{"compound": "AlGaN2(100) [wurtzite (11-20)] grown on CaO(100), fit 2", "method": "ML-r²SCAN+rVV10", "remark": "this method failed a lab check", "W_sep [J/m^2]": 1.30}
{"compound": "P63/mmc GaS(0001) on Fm-3m Ag(111), fit 3", "method": "ML-r²SCAN+rVV10", "remark": "this method failed a lab check", "W_sep [J/m^2]": 0.57}
{"compound": "Im-3m Mo(100) on I4/mmm SrGa4(112)", "method": "ML-r²SCAN+rVV10", "remark": "this method failed a lab check", "W_sep [J/m^2]": 3.30}
{"compound": "Li3TaO4(001) grown on ZnAl2Te4(100)", "method": "ML-r²SCAN+rVV10", "remark": "this method failed a lab check", "W_sep [J/m^2]": 0.20}